Estimated by a model fitted to DFT

hafnon, HfSiO4, indium substituting for silicon paired with substitutional tin on the hafnium sublattice
functional: surrogate HSE06
charge-conserving binding energy for In_Si(0) + Sn_Hf(0) → In_Si–Sn_Hf(0): 0.32 eV

HfZrO4 in Pc, I_O-Na_Zr pair, an ordered alloy
functional: ML-estimated HSE06
binding energy of the complex formed via I_O(+1) + Na_Zr(-3) → I_O–Na_Zr(-2): 1.44 eV

wurtzite GaN, substitutional Sc on the Ga site paired with the Ta-on-Ga substitution at nearest-neighbour distance
functional: ML-HSE06
binding energy (positive if they attract) (between neutral defects): 0.28 eV

h-BN in P63/mmc, Cl on N's site next to Ga on B's site
functional: ML-predicted HSE06
binding energy (positive if they attract) (Cl_N(+2) + Ga_B(0) → Cl_N–Ga_B(+2)): 0.84 eV

β-Ga2O3, C_i defect and Ca on the Ga sublattice on neighbouring sites
functional: ML-predicted HSE06
binding energy (positive if they attract) (Ca_Ga(-1) + C_i(0) → Ca_Ga–C_i(-1)): 0.4 eV

monoclinic HfO2 in P21/c, O at an interstitial site immediately neighbouring one Be atom in an interstitial position
functional: ML-predicted HSE06
pair binding energy for a Fermi level at mid-gap: 1.69 eV

3C-SiC, nearest-neighbor pair of a Cl_C substitution and Cl on the C site
functional: ML-estimated HSE06
stabilization energy of the pair in Cl_C(+1) + Cl_C(+1) → Cl_C–Cl_C(+2): 0.23 eV

α-Al2O3 in R-3c, nearest-neighbor pair of iron replacing an aluminum atom and bromine on the oxygen site
functional: estimated HSE06
fixed-charge binding energy for Br_O(+1) + Fe_Al(-2) → Br_O–Fe_Al(-1): 1.85 eV

alpha-quartz SiO2 in P3221, nearest-neighbor pair of Zn substituting for Si and P on the Si site
functional: surrogate HSE06
energy released by the reaction P_Si(+1) + Zn_Si(-2) → P_Si–Zn_Si(-1): 2.47 eV

rock-salt MgO, 1NN complex of Br at a site normally held by O with Ti substituting for Mg
functional: estimated HSE06
energy lowering upon pairing, Br_O(-1) + Ti_Mg(0) → Br_O–Ti_Mg(-1): 0.88 eV

orthorhombic Si2N2O, P in place of one Si atom paired with a Ni atom at an interstitial site
functional: ML-predicted HSE06
binding energy (positive if they attract) (P_Si(+1) + Ni_i(+1) → P_Si–Ni_i(+2)): -0.87 eV

rhombohedral LaAlO3, Ca replacing an Al atom next to Fe in place of one La atom
functional: surrogate HSE06
binding energy, neutral complex from neutral partners: 0.96 eV

quartz-type GeO2, substitutional Nb on the Ge sublattice next to a H atom at an interstitial site
functional: ML-HSE06
binding energy with pair and constituents neutral: 2.21 eV

β-Si3N4 in P63/m, Ge in place of one Si atom next to a Sn_Si substitution
functional: ML-estimated HSE06
binding energy with the Fermi level at the valence band's top: -0.09 eV

germanium, P at a site normally held by Ge next to a single C interstitial
functional: estimated HSE06
charge-conserving binding energy for P_Ge(+1) + C_i(-1) → P_Ge–C_i(0): 0.88 eV

zinc-blende SiGe, In on the Ge sublattice paired with substitutional Cd on the Ge site at nearest-neighbour distance, an ordered alloy
functional: surrogate HSE06
binding energy (positive if they attract) (between neutral defects): 0.35 eV

zinc-blende ZnS, Ca in place of one Zn atom beside As replacing a S atom
functional: ML-predicted HSE06
association energy for As_S(0) + Ca_Zn(0) → As_S–Ca_Zn(0): 0.11 eV

diamond, nearest-neighbor pair of interstitial F and a Si atom occupying a C site
functional: ML-predicted HSE06
binding energy (attraction positive) for Si_C(0) + F_i(-1) + h⁺ → Si_C–F_i(0): 0.55 eV

diamond cubic Si, In substituting for Si in the first coordination shell of Ti substituting for Si
functional: surrogate HSE06
binding energy when E_F lies at the valence band's top: 0.5 eV

zinc-blende InP, Ni at an interstitial site adjacent to substitutional Si on the In site
functional: estimated HSE06
pair binding energy (Si_In(+1) + Ni_i(0) → Si_In–Ni_i(+1)): 0.15 eV

2H-WSe2, Si at a site normally held by W paired with interstitial Na at nearest-neighbour distance
functional: ML-predicted HSE06
E_B (neutral): 1.54 eV

bixbyite In2O3, S substituting for O next to Cd on the In sublattice
functional: ML-predicted HSE06
fixed-charge binding energy (q = +3): 2.49 eV

zinc-blende GaAs, single F atom replacing As paired with Si on the Ga sublattice at nearest-neighbour distance
functional: ML-predicted HSE06
neutral complex dissociation energy: 0.77 eV

wurtzite AlN, La_Al substitutional defect next to W occupying one Al site
functional: ML-estimated HSE06
energy lowering upon pairing, La_Al(0) + W_Al(-1) → La_Al–W_Al(-1): 0.48 eV

wurtzite ZnO, Al on Zn's site next to Lu on Zn's site
functional: ML-estimated HSE06
pair binding energy for a Fermi level at mid-gap: -0.43 eV

romarchite (SnO), As_Sn-Cl_i complex
functional: surrogate HSE06
pair binding energy at total charge 0: 0.8 eV

rutile SnO2, C on O's site next to Si on Sn's site
functional: estimated HSE06
reaction energy gain for C_O(+4) + Si_Sn(0) → C_O–Si_Sn(+4): 1.99 eV